Every entry in this file is a machine-learned estimate of what the listed functional would return, not a calculated or measured result. Some random noise has been added.

Q: What is the surrogate HSE binding energy of the complex (energy released on pairing) for neutral pair from neutral constituents for In on Ge's site next to Na on Ge's site in diamond-cubic Ge (Fd-3m)? A: 1.0 eV.
Within the surrogate r²SCAN approximation, the segregation energy (minimum dopant energy over interface sites minus its energy within the semiconductor) for carbon substituting for Si sitting between the Hf5Ge3 film and the Si(111) surface (remark: an idealized interface) takes the value -2.42 eV.
For indium occupying one Ge site at the interface that Ge(111) forms with Zr2Rh (remark: an idealized interface), we find the surrogate r²SCAN solute segregation energy (energy with the dopant at its preferred interface site less that with it in the semiconductor) to be -0.16 eV.
The short answer is that the surrogate r²SCAN bulk-to-interface transfer energy (dopant energy at the best interface site minus that in the semiconductor) for the manganese interstitial at the interface between NiSi2 (fluorite type) and SiGe(100) (remark: an idealized interface) is -3.62 eV.
Our surrogate HSE estimate of the E$_{bind}$ for neutral pair from neutral constituents (positive = bound) for H on O's site next to Sc on Al's site in theta-Al2O3 (C2/m) is 0.02 eV.
Estimated interstitial detachment energy (cost of moving the added interstitial far from the cluster, all species neutral) for silicon containing tantalum at an interstitial site attached to a vacancy whose nearest neighbours include two Zn (surrogate HSE): 2.57 eV.
Surrogate HSE | a vacancy with four As on neighbouring lattice sites in Si (remark: all defects neutral) | cumulative binding energy | 7.15 eV
If you need the association energy for neutral pair from neutral constituents (positive if bound) for a Sb–Ti defect pair (Sb(Si)–Ti(i)) in diamond cubic Si (#227), surrogate HSE gives 0.30 eV.
Note that the surrogate HSE E_bind (neutral pair from neutral constituents, > 0 is attractive) for vanadium in an interstitial position paired with a W-for-Si substitution in zinc-blende Si₀.₅Ge₀.₅ (modeled as an ordered alloy) is 2.5 eV.
Question: For a layer of Ta(110) on a substrate of N-terminated Ta2N(-12-11) with 4.9 carbon atoms per square nanometre sandwiched between them (remark: this method has passed no lab check, and failed one on pairs that react), what is the interfacial work of separation in surrogate r2SCAN+rVV10? Answer: 4.3 J m⁻².
Surrogate r²SCAN puts the segregation energy for an interface between Pd and Ge(100) containing hydrogen at an interstitial site (remark: an idealized interface) at -0.4 eV.
For a system consisting of an interstitial niobium atom at the amorphous La2O3/Ge(100) interface (remark: an idealized interface; a learned potential made the glass), the surrogate r²SCAN interface segregation energy is about -5.1 eV.
For the binding energy (positive if they attract) (between neutral defects) of Cd on In's site next to Co on In's site in bixbyite In2O3 (Ia-3), surrogate HSE yields about 0.79 eV.
The binding energy (positive if they attract) (between neutral defects) that surrogate HSE assigns to the complex formed by silver on the germanium site and selenium on the oxygen site in rutile GeO2 is 1.4 eV.
The short answer is that the surrogate r²SCAN best-site segregation energy (interface minus semiconductor interior) for the CuAl/Si(110) heterointerface hosting a substitutional carbon atom (remark: an idealized interface) is -1.28 eV.
The predicted Eb for neutral pair from neutral constituents (isolated defects minus complex) for a pair made of O-site S and a vanadium interstitial defect in rutile titania (P4_2/mnm), using surrogate HSE, is 0.3 eV.
This section concerns the Cr(110)/MgO(110) junction incorporating 12.1 atoms/nm² of titanium (remark: this method failed a lab check: a work of adhesion's change between two substrates), whose relaxed work of separation in surrogate r2SCAN+rVV10 is 2.5 J m⁻².
Using surrogate HSE, we find that the complex binding energy (> 0 is attractive) for neutral defects for a F–Ta defect pair (F_O–Ta_i) in C-type O3Y2 is -0.7 eV.
